Surrogate-model predictions

ML-hybrid DFT (HSE06) predicts that N_B–F_N in h-BN (remark: shallow levels aren't counted) has a (1+/0) defect level above the top of the valence band of 3.07 eV. estimated hybrid DFT (HSE06) predicts that Cr_i–As_Ti in rutile TiO2 in #136 has a binding energy Eb (neutral defects, isolated defects minus complex) of 0.9 eV. estimated hybrid DFT (HSE06) predicts that P_Hf–F_O in HfO2 in #29 has a binding energy Eb (n-type limit, EF = Ec, isolated defects minus complex) of 1.75 eV. surrogate DFT (r2SCAN) predicts that diffusion of interstitial Ru in ZnTe in #216 (zinc-blende, q=+2) has a migration barrier of 0.79 eV.